C24H20S2O6 (P-1); ML-r2SCAN+rVV10; hole effective mass m$_{p}$* 7.8 m0
monoclinic C$_{14}$H$_{15}$ClN$_{2}$O (Pc); ML-r2SCAN+rVV10; hole effective mass m$_{p}$* 8.3 m0
rhombohedral Zn$_{2}$TlKCl$_{8}$ (R$\bar{3}$); ML-r2SCAN+rVV10; hole effective mass m$_{p}$* 5.8 m0
monoclinic TlRbCa$_{2}$Se$_{4}$ (P2/m); ML-r2SCAN+rVV10; hole effective mass m$_{p}$* 1.02 m0
monoclinic PbSO$_{4}$·2H$_{2}$O (C2/c); ML-r2SCAN+rVV10; hole effective mass m$_{p}$* 2.86 m0
La3BiSn4O14 (R-3m); ML-r²SCAN; hole effective mass m$_{p}$* 2.58 m0
orthorhombic InKAs$_{4}$ (Fdd2); ML-r²SCAN; hole effective mass m$_{p}$* 0.87 m0
monoclinic Al$_{2}$LaAcSr$_{3}$O$_{10}$ (C2/m); ML-r2SCAN+rVV10; hole effective mass m$_{p}$* 2.24 m0
monoclinic NbON (C2/m); ML-r²SCAN; hole effective mass m$_{p}$* 2.27 m0
rhombohedral Eu$_{2}$SeI$_{2}$ (R$\bar{3}$m); ML-r2SCAN+rVV10; hole effective mass m$_{p}$* 8.1 m0
Mn5V2O8(OH)4 (C2/m); ML-r2SCAN+U; hole effective mass m$_{p}$* 8.5 m0
triclinic Al$_{2}$Mg$_{2}$CaTeO$_{9}$ (P$\bar{1}$); ML-r²SCAN; hole effective mass m$_{p}$* 4.8 m0
Cs2Au2P2S6 (C2/m); ML-r2SCAN+rVV10; hole effective mass m$_{p}$* 1.27 m0
orthorhombic Bi$_{2}$TiCs$_{2}$ (Ibam); ML-r2SCAN+rVV10; hole effective mass m$_{p}$* 0.50 m0
Ag2InAlTe2Se2 (C2); ML-HSE06 with spin-orbit coupling where it matters, averaged at 300 K, over all directions; direction-averaged hole mass from HSE06 0.63 m0
CsK2TlCl6 (R-3); ML-r2SCAN+rVV10; hole effective mass m$_{p}$* 9.6 m0
Rb3BaIn2Hf2SbO12 (P3m1); ML-r²SCAN; hole effective mass m$_{p}$* 3.20 m0
triclinic MgS$_{2}$O$_{6}$·6H$_{2}$O (P$\bar{1}$); ML-r2SCAN+rVV10; hole effective mass m$_{p}$* 16.5 m0
monoclinic Zr$_{3}$O$_{3}$N$_{2}$ (Cm); ML-r²SCAN; hole effective mass m$_{p}$* 2.14 m0
triclinic C$_{12}$H$_{10}$CuN$_{6}$O$_{3}$ (P$\bar{1}$); ML-r2SCAN+rVV10; hole effective mass m$_{p}$* 15.2 m0
tetragonal Be$_{4}$CsP$_{3}$ (P4/mmm); ML-r²SCAN; hole effective mass m$_{p}$* 0.54 m0
trigonal ZrInRbBr$_{6}$ (P$\bar{3}$1c); ML-r2SCAN+rVV10, averaged at 300 K; direction-averaged hole mass 4.9 m0
rhombohedral K$_{2}$IBr (R$\bar{3}$m); ML-r2SCAN+rVV10; hole effective mass m$_{p}$* 2.60 m0
tetragonal RbClO$_{4}$ (I4$_{1}$/amd); ML-r2SCAN+rVV10; hole effective mass m$_{p}$* 9.1 m0
orthorhombic Bi$_{3}$SbSe$_{6}$ (Pmc2$_{1}$); ML-r2SCAN+rVV10; hole effective mass m$_{p}$* 1.17 m0
Ti3Pt4Bi4 (I-42m); ML-r²SCAN; hole effective mass m$_{p}$* 0.72 m0
trigonal CaGe$_{4}$O$_{9}$ (P321); ML-r²SCAN; hole effective mass m$_{p}$* 9.0 m0
orthorhombic Ta$_{2}$TiCoO$_{8}$ (Immm); ML-r2SCAN+U; hole effective mass m$_{p}$* 3.6 m0
ZnSc2Zr3O10 (P21/m); ML-r²SCAN; hole effective mass m$_{p}$* 2.83 m0
Rb9Ca6Te2PtCl21 (P42/nmc); ML-r2SCAN+rVV10; hole effective mass m$_{p}$* 3.19 m0
NaYCo6F16 (Pnnn); ML-r2SCAN+U+rVV10; hole effective mass m$_{p}$* 26.7 m0
trigonal YPbNaBr$_{6}$ (P$\bar{3}$1c); ML-r2SCAN+rVV10; hole effective mass m$_{p}$* 1.34 m0